Values estimated by a neural network for real and hypothetical materials (not calculations).

* ScIn3Si2 (space group P63/mmc): ML-DFT (PBEsol) intrinsic resistivity at 300 K 23 micro-ohm cm
* Zr3Re2OsSi2B (space group Amm2): ML-r2SCAN meta-GGA intrinsic resistivity at 300 K 60 micro-ohm cm
* Mn2Ge (space group P-62m): ML-DFT (PBEsol) intrinsic resistivity at 300 K 42 micro-ohm cm
* IrAl4Ge (space group I41/amd): ML-r2SCAN meta-GGA intrinsic resistivity at 300 K 17 micro-ohm cm
* AgGaSn3 (space group C2/m): ML-DFT (PBEsol) intrinsic resistivity at 300 K 25 micro-ohm cm
* SmPdIn2 (space group P4/nmm): ML-r2SCAN meta-GGA intrinsic resistivity at 300 K 31 micro-ohm cm
* Sc2CdSi2 (space group P4/mbm): ML-r2SCAN meta-GGA intrinsic resistivity at 300 K 31 micro-ohm cm
* Ru8Ir (space group I4/mmm): ML-DFT (PBEsol) intrinsic resistivity at 300 K 9 micro-ohm cm
* Y2Ta2Al2Ru10Se15 (space group P4/mmm): ML-r2SCAN meta-GGA intrinsic resistivity at 300 K 130 micro-ohm cm
* Ba2ZnN (space group Pnma): ML-DFT (PBEsol) intrinsic resistivity at 300 K 135 micro-ohm cm
* LaRhZn (space group P-62m): ML-r2SCAN meta-GGA intrinsic resistivity at 300 K 65 micro-ohm cm
* KAuSn (space group I4/mmm): ML-PBEsol + SOC intrinsic resistivity at 300 K 52 micro-ohm cm
* TaCoIr2 (space group P4/mmm): ML-r2SCAN meta-GGA intrinsic resistivity at 300 K 13 micro-ohm cm
* BaPtAg2 (space group Cmcm): ML-r2SCAN meta-GGA intrinsic resistivity at 300 K 21 micro-ohm cm
* Mo5Si2 (space group I4/mmm): ML-DFT (PBEsol) intrinsic resistivity at 300 K 26 micro-ohm cm
* MgCoSb (space group F-43m): ML-PBEsol + SOC intrinsic resistivity at 300 K 26 micro-ohm cm
* LuMg3Be4Ge3Si (space group Cm): ML-r2SCAN meta-GGA intrinsic resistivity at 300 K 22 micro-ohm cm
* Zr4CoPd (space group Pmm2): ML-r2SCAN meta-GGA intrinsic resistivity at 300 K 117 micro-ohm cm
* Cs15Au16 (space group Pmm2): ML-r2SCAN meta-GGA intrinsic resistivity at 300 K 73 micro-ohm cm
* LaAu4Ge (space group Cmcm): ML-DFT (PBEsol) intrinsic resistivity at 300 K 47 micro-ohm cm
* Ga8Fe7Co (space group I-42d): ML-DFT (PBEsol) intrinsic resistivity at 300 K 49 micro-ohm cm
* Rb3Ni7 (space group Cmmm): ML-r2SCAN meta-GGA intrinsic resistivity at 300 K 38 micro-ohm cm
* CuNiAs (space group Pnma): ML-r2SCAN meta-GGA intrinsic resistivity at 300 K 25 micro-ohm cm
* Sc4NiRh3 (space group Cmmm): ML-DFT (PBEsol) intrinsic resistivity at 300 K 8 micro-ohm cm
* Hf3PdC (space group Cmcm): ML-DFT (PBEsol) intrinsic resistivity at 300 K 55 micro-ohm cm
* Mg2In12GaBi8 (space group P-6m2): ML-r2SCAN meta-GGA intrinsic resistivity at 300 K 98 micro-ohm cm
* Zr2Ni3Cu (space group P4mm): ML-r2SCAN meta-GGA intrinsic resistivity at 300 K 16 micro-ohm cm
* Nb15Zn3Tc6Sb6P2 (space group R-3m): ML-PBEsol + SOC intrinsic resistivity at 300 K 99 micro-ohm cm
* Li3Rh (space group Fm-3m): ML-r2SCAN meta-GGA intrinsic resistivity at 300 K 18 micro-ohm cm
* Ti3AsB5 (space group Imma): ML-r2SCAN meta-GGA intrinsic resistivity at 300 K 14 micro-ohm cm
* Nb6SnN5 (space group C2/m): ML-r2SCAN meta-GGA intrinsic resistivity at 300 K 75 micro-ohm cm
* Ti8NbSi3C2 (space group P3m1): ML-r2SCAN meta-GGA intrinsic resistivity at 300 K 79 micro-ohm cm